Estimates from a network trained on simulations (not first-principles results)

According to ML-r2SCAN+rVV10 with HSE06 band edges, In(101) on AlF3(11−20) (rhombohedral trifluoride structure) has an electron barrier of 1.14 eV.

According to ML-HSE, C substituting for Se (C_Se) in AgCd2InSe4 (I-42m) (remark: further charges may be stable) has a transition level above valence band (+1/0) of 0.30 eV.

According to ML-r2SCAN+rVV10, Se0.58As0.17Ga0.16Ge0.09 glass (remark: a learned potential made the glass) has a Young's modulus of 23.0 GPa.

According to ML-r2SCAN+rVV10 with HSE06 band edges, a TcP3(100)/rhombohedral In2O3(11-23) heterostructure, lattice match 2 has a valence offset (film less substrate) of 2.57 eV.

At the ML-r²SCAN level, NiMn5Zn4 (R-3m) shows a bulk modulus of 100 GPa.

At the ML-HSE06 with spin–orbit coupling level, Si0.40625Ge0.59375/AlAs on GaSb(001) (remark: this method failed a lab check) shows an electron barrier from the first layer into the second of 0.57 eV.

According to ML-r²SCAN, K3RbGa2Ag2F12 (P4/mmm) has a hole mass of 4.1 m_e.

According to ML-r²SCAN, CaMg8Al4 (I4/mmm) has a plasma frequency of 5.20 eV.

At the ML-r²SCAN level, a ScRh contact to AlGaN2(10-10) shows an interface energy of 0.30 J/m².

According to ML-r2SCAN+rVV10, Li2ZnGeTe4 (I-4) has a mean lattice thermal conductivity with one isotope of each element at 300 K by the Boltzmann equation in r2SCAN of 4.0 W/(m K).

According to ML-r2SCAN with HSE06 band edges, Co substituting for Al (Co_Al) in Al2AsP (P-4m2) (remark: further charges may be stable) has a transition level above valence band (0/-1) of 0.78 eV.

According to ML-r2SCAN+D3, amorphous Ge38Sb25Se24S13 (remark: a learned potential made the glass) has a predicted gap without tail states of 1.19 eV.

According to ML-r2SCAN+rVV10, Ta0.47La0.34Zr0.19O2.06 glass (remark: a learned potential made the glass) has a Young's modulus of 95 GPa.

At the ML-HSE06 with spin–orbit coupling level, a Ga0.5625In0.4375As/Zn0.5625Mg0.4375S0.4375Te0.5625 heterostructure (substrate: GaAs(001)) (remark: this method failed a lab check) shows an electron barrier from the first layer into the second of 0.85 eV.

At the ML-r2SCAN+rVV10 level, Al3Cd3Ge3B4As11 (P222_1) shows a mean electron mass of 0.35 m_e.

According to ML-r2SCAN+U, Ba4Mn2O7 (Cmce) (at 300 K) has an isotopically pure lattice thermal conductivity of 4.6 W/(m K).

According to ML-r2SCAN with hybrid band edges, an Y0.6Hf0.4O1.7 gate dielectric on WS2 monolayer (remark: a learned potential made the glass; this method failed a lab check) has an electron barrier of 2.86 eV.

At the ML-r2SCAN+rVV10 level, CrP2O6F2 (P-3) shows a mean electron mass of 5.2 m_e.

According to ML-PBEsol with spin–orbit coupling, Au3Ag7 (Im-3m) has a phonon-limited resistivity at 300 K of 3.45 μΩ cm.

At the ML-r²SCAN level, amorphous B78Co22 oxide (remark: a learned potential made the glass) shows a static dielectric constant of 4.97.

According to ML-r2SCAN+U, La2TbTiO6 (Pmmm) has a shear modulus of 59 GPa.

At the ML-r2SCAN+rVV10 level, Ba13La2Pd2Pt7 (C2/m) shows a plasma frequency of 1.89 eV.

At the ML-r²SCAN level, Cs3Ag3Bi2F12 (P4/nmm) shows a hole mass of 1.97 m_e.

According to ML-HSE, the LiV3O8(10-1) surface (C2/c) (from the bulk band edges) has an ionization energy of 9.57 eV.

According to ML-r²SCAN, NaPb2AlO6 (P-1) has an electronic permittivity by r2SCAN of 4.38.

According to ML-r2SCAN+rVV10 with HSE06 band edges, monolayer SnS2 on Rh(100) (remark: this method failed a lab check) has an electron barrier of 0.68 eV.

At the ML-r²SCAN level, Ni3(CO3)2 (R3m) shows an energy of formation of -1.21 eV/atom.

According to ML-r²SCAN, Nb4In3Ru5Pt2Rh2 (F-43m) has a phonon-limited resistivity at 300 K of 94 μΩ cm.

According to ML-r²SCAN, the Mn2AsTe2(0001) surface (P6_3/mmc) has an adsorption energy of H by r2SCAN of 0.81 eV.

According to an ML model of a dielectric-dependent hybrid with spin–orbit coupling, β-Al0.5Ga1.5O3/β-Al0.5In0.25Ga1.25O3 on β-Al0.75Ga1.25O3(−201) (remark: this method failed a lab check) has a hole barrier from the first layer into the second of -0.24 eV.

According to ML-r2SCAN+rVV10, Fm-3m Cs2TeCl6(100) on I4/mmm Bi2O2Te(103) (remark: this method failed a lab check) has a work of separation of 0.23 J/m².

According to ML-r²SCAN, the (100) surface of SrCoAl4 (Pmma) has a work function of 3.85 eV.